According to ML-r²SCAN, Bi15 O64 Sc1 V16 (I-4m2, tetragonal) has a hole mass of 3.6 m_e.
According to ML-r2SCAN+rVV10, Al2 Se4 Yb1 (Cccm, orthorhombic) has a hole mass of 31.6 m_e.
At the ML-r2SCAN+rVV10 level, Ag1 At6 I3 Li2 Tl6 (Pnnm, orthorhombic) shows a hole mass of 0.73 m_e.
According to ML-r2SCAN+rVV10, F26 Mn1 Ni1 Se3 (Pbcn, orthorhombic) has a hole mass of 29.2 m_e.
At the ML-r²SCAN level, Ga1 In3 O6 (R-3, rhombohedral) shows a hole mass of 4.2 m_e.
At the ML-r²SCAN level, F7 Ge1 K1 Zr1 (Pnna, orthorhombic) shows a hole mass of 8.5 m_e.
At the ML-r²SCAN level, FrCa4In2BN6 (Ama2) shows a hole mass of 2.25 m_e.
According to ML-r²SCAN, Ba3 O15 Ta4 Th1 (Pmna, orthorhombic) has a hole mass of 3.9 m_e.
At the ML-r2SCAN, averaged at 300 K, over all directions level, Al1 Ga1 S4 Zn2 (P2/m, monoclinic) shows a mean hole mass of 0.49 mₑ.
According to ML-r2SCAN+rVV10, Cs1 I5 Li1 Y1 (P31m, trigonal) has a hole mass of 1.82 m_e.
At the ML-r2SCAN+rVV10 level, Cl6 Pa1 Tl1 (C2/c, monoclinic) shows a hole mass of 2.47 m_e.
At the ML-r2SCAN+rVV10 level, Bi2 Pb5 Te8 (P-3m1, trigonal) shows a hole mass of 0.260 m_e.
At the ML-r²SCAN level, Ba3 Bi2 O10 Pt1 Sn2 (C2/m, monoclinic) shows a hole mass of 1.96 m_e.
According to ML-r²SCAN, Se5 Sr3 Zr1 (Pnma, orthorhombic) has a hole mass of 0.89 m_e.
According to ML-r²SCAN, Hg1 O6 Se1 Te1 (C2/c, monoclinic) has a hole mass of 1.85 m_e.
According to ML-r2SCAN+rVV10, C3H9ClOPdS (P21/c, monoclinic) has a hole mass of 8.2 m_e.